Surrogate-model predictions

crystal  symmetry  case  theory  result
m-hafnium(IV) oxide  -  nearest-neighbor Al(Hf)–Na(i) pair  estimated HSE  association energy for Al(Hf)^- + Na(i)^+ -> (Al(Hf)–Na(i))^0 (positive = bound) 1.06 eV
4H-carborundum  P6_3mc  nearest-neighbor B(C)–Li(C) pair  surrogate HSE  association energy for Fermi level at the valence band maximum (positive = bound) 1.21 eV
cuprite (red copper oxide)  -  nearest-neighbor K(Cu)–Li(Cu) pair  surrogate HSE  association energy for K(Cu)^0 + Li(Cu)^0 -> (K(Cu)–Li(Cu))^0 (positive = bound) 0.12 eV
ZnTe  F-43m  Si on Te's site next to interstitial O  ML-estimated HSE  association energy for Fermi level at the valence band maximum (positive = bound) 0.9 eV